Estimates, from a fitted model

Columns: ML-estimated bandgap [electronvolts]; ML-estimated Debye temperature Θ_D [kelvins]; ML-estimated thermal conductivity k [W/(m K)]; ML-estimated enthalpy of formation ΔH_f [eV/atom]
Ti0.02In1.98O3 = 3.45, 423, 9.8, -1.9
B0.15Zr0.85Se2 = 0.93, 212, 1.83, -1.3
AgBi₀.₉₅As₀.₀₅PbSe₃ = 0.40, 160, 0.372, -0.33
DyCo₀.₉₂Fe₀.₀₈O₃ = 1.35, 466, 3.90, -2.7
Mn₀.₃₆Zn₀.₆₄GeN₂ = 2.76, 529, 10.6, -0.38
Ca₂ClP (R3̄m) = 2.50, 360, 3.17, -1.9
As₃Be₄K = 1.37, 378, 6.5, -0.37
Ga₃NdS₆ = 2.67, 294, 1.09, -1.3
Ba₂Gd₄NbO₁₃Ta = 4.11, 381, 1.10, -3.5
AgAl₀.₉₆In₀.₀₄Te₂ = 2.17, 184, 1.06, -0.43
Lu0.6Er0.4VO4 = 3.64, 409, 6.4, -3.1
Zn₀.₀₁OPb₀.₉₉ = 2.27, 164, 2.53, -1.1
AgIIn₂O₃ = 2.06, 206, 1.77, -1.3
Pr3WO6Br3 (P63/m) = 3.30, 295, 1.27, -3.0
KMg₂Nb₃O₁₀ = 3.74, 472, 1.85, -2.9
Pd0.3Co0.7Br2 = 2.26, 135, 2.13, -0.62